Estimates, from a fitted model

For each compound: ML-estimated formation enthalpy [eV/atom]; ML-estimated polycrystalline bulk modulus [GPa]; ML-estimated θ_D [K]
TlCl0.06Br0.94: -0.90, 21.3, 120
ZnIrF6: -1.97, 25.9, 240
Ni0.94Mn0.06: -0.04, 189, 450
SrAl: -0.24, 32.3, 270
YbGa3 (Pm-3m): -0.47, 69, 260
YPd2Br7: -1.11, 13.9, 130
MgH2WO5 (C2/c): -2.04, 58, 370
Ce3Rh: -0.47, 34.8, 130